Calculated results with some random noise added

## bixbyite Y2O3, mobile interstitial H carrying total charge -1
approximate HSE06 results
remark: The lowest form's or the saddle's largest moves, in the smaller cell and then in HSE06, add up to over 0.8 Å, so HSE06's value is less sure
long-range migration barrier (in all three dimensions): 1.36 eV

## 4H-SiC (P63mc), vanadium (V, which isn't a vacancy) on Si's site next to a vacancy of Si
approximate HSE06 hybrid DFT results
remark: vanadium_Si–v_Si(0) can rearrange into a lower defect; vanadium_Si–v_Si can rearrange into a lower defect; v_Si can rearrange into a lower defect
pairing energy (energy released on pairing) for (vanadium_Si-Va_Si)⁰ from vanadium_Si⁰ + Va_Si⁰: 1.1 eV

## anatase TiO2, Br on interstitial sites in charge state +1
approximate r2SCAN results
migration barrier (in all three dimensions): 0.9 eV

## m-HfO2, S on the O site paired with a missing O atom
approximate HSE06 results
remark: S_O–v_O(+8) is lower with its parts further apart; S_O–v_O(+8) has rearranged away from the named sites; S_O–v_O(+8) may not be converged; the host may rearrange around S_O–v_O(+8); the host may rearrange around S_O(+6); S_O(+6) may not be converged; a level of S_O–v_O may be missing
pair binding energy (S_O(+6) + v_O(+2) → S_O–v_O(+8)): -1.87 eV

## silicon, V_Si defect and Sb on the Si sublattice on neighbouring sites
approximate HSE06 results
remark: the host may rearrange around v_Si(-2)
pair binding energy at total charge -2: 1.69 eV

## α-Al2O3, nearest-neighbour configuration of substitutional Ge on the Al site and the C-on-Al substitution
approximate HSE06 results
remark: C_Al–Ge_Al(-4) can rearrange into a lower defect; C_Al–Ge_Al(-4) has rearranged away from the named sites; the host may rearrange around C_Al–Ge_Al(-4); C_Al–Ge_Al(-4) may not be converged; C_Al–Ge_Al(-6) has rearranged away from the named sites; some electrons of C_Al–Ge_Al(-6) may be the host's own; C_Al–Ge_Al(-6) may not be converged
ε(-4/-6) referenced to the valence band edge: 7.54 eV

## zircon-type ZrSiO4, Y_Zr-Y_Zr pair
approximate HSE06 results
complex binding energy with E_F at the valence band's top: 0.22 eV

## β-Si3N4, Mg on Si's site
approximate HSE06 results
0/-1 charge-state transition energy above the VBM: 0.37 eV